Surrogate-model predictions

When PrHg(100) covered by YB<sub>12</sub>(111) is calculated with ML-estimated r2SCAN+rVV10, the ideal work of separation is 3.73 J/m2.

We ran ML-estimated r2SCAN+rVV10 on NdPt<sub>2</sub>(110) covered by Ta<sub>3</sub>B<sub>2</sub>(110) and found that its ideal work of separation is 4.41 J/m2.

We ran ML-estimated r2SCAN+rVV10 on BaCu<sub>2</sub>O<sub>2</sub>(100) covered by Sb<sub>2</sub>Te(0001) (remark: this method failed a lab check: work of separation) and found that its ideal work of separation is 0.55 J/m2.

When YI<sub>3</sub>(0001) covered by YCu<sub>5</sub>(0001) is calculated with ML-estimated r2SCAN+rVV10 (remark: this method failed a lab check: work of separation), the ideal work of separation is 0.31 J/m2.

We ran ML-estimated r2SCAN+rVV10 on NaBr(100) covered by Ba<sub>2</sub>PdF<sub>6</sub>(100) and found that its ideal work of separation is 0.64 J/m2.

When PtCoO<sub>2</sub>(01-12) covered by Cu<sub>2</sub>SnTe<sub>3</sub>(101) is calculated with ML-estimated r2SCAN+rVV10, the ideal work of separation is 1.13 J/m2.

We ran ML-estimated r2SCAN+rVV10 on SnO(001) covered by CaGe<sub>2</sub>O<sub>5</sub>(010) and found that its ideal work of separation is 0.41 J/m2.

When a Td-WTe2(001)/cubic Rb2PtCl6(111) stack is calculated with ML-estimated r2SCAN+rVV10 (remark: this method failed a lab check: work of separation), the ideal work of separation is 0.28 J/m2.

When PtIn<sub>2</sub>(111) covered by PdGa(111) is calculated with ML-estimated r2SCAN+rVV10, the ideal work of separation is 2.29 J/m2.

We ran ML-estimated r2SCAN+rVV10 on Hf<sub>2</sub>S(10-12) covered by RuAl(100) and found that its ideal work of separation is 5.31 J/m2.

When Sr<sub>3</sub>Ti<sub>2</sub>O<sub>7</sub>(001) covered by orthorhombic CaSnO<sub>3</sub>(010) is calculated with ML-estimated r2SCAN+rVV10, the ideal work of separation is 2.68 J/m2.

When ScPdSb(110) covered by PtO<sub>2</sub>(100) is calculated with ML-estimated r2SCAN+rVV10, the ideal work of separation is 3.66 J/m2.

We ran ML-estimated r2SCAN+rVV10 on Pnnm FeAs2(101) on Cmcm BaZnOS(010) and found that its ideal work of separation is 0.69 J/m2.

When cubic CsPbBr<sub>3</sub>(110) covered by GaAs(110) is calculated with ML-estimated r2SCAN+rVV10, the ideal work of separation is 0.44 J/m2.

When hexagonal BN(0001) covered by ErMg(111) is calculated with ML-estimated r2SCAN+rVV10 (remark: this method failed a lab check: work of separation), the ideal work of separation is 0.68 J/m2.

When ZrNi<sub>3</sub>(10-11) covered by NbIr(100) is calculated with ML-estimated r2SCAN+rVV10, the ideal work of separation is 4.98 J/m2.

When CuS(0001) covered by V(110) is calculated with ML-estimated r2SCAN+rVV10, the ideal work of separation is 4.98 J/m2.

We ran ML-estimated r2SCAN+rVV10 on P4/mmm TaRu(110) on Fm-3m ScS(100) and found that its ideal work of separation is 2.15 J/m2.

When La(001) bonded to CoSi<sub>2</sub>(111) is calculated with ML-estimated r2SCAN+rVV10 (remark: this method has passed no lab check, and failed one on pairs that react), the ideal work of separation is 3.34 J/m2.

When TiAlN<sub>2</sub>(001) [rock salt (100)] covered by Th(111) is calculated with ML-estimated r2SCAN+rVV10, the ideal work of separation is 2.11 J/m2.

We ran ML-estimated r2SCAN+rVV10 on ZrTe<sub>3</sub>(001) covered by Ti<sub>2</sub>O(0001) and found that its ideal work of separation is 2.29 J/m2.

We ran ML-estimated r2SCAN+rVV10 on hexagonal MoTe<sub>2</sub>(0001) covered by KLaO<sub>2</sub>(0001) and found that its ideal work of separation is 0.25 J/m2.

When Tc(0001) covered by LaPt<sub>2</sub>(110) is calculated with ML-estimated r2SCAN+rVV10, the ideal work of separation is 3.46 J/m2.

When P21/c As2Se3(010) on Pmna PdP2O6(010) is calculated with ML-estimated r2SCAN+rVV10, the ideal work of separation is 0.32 J/m2.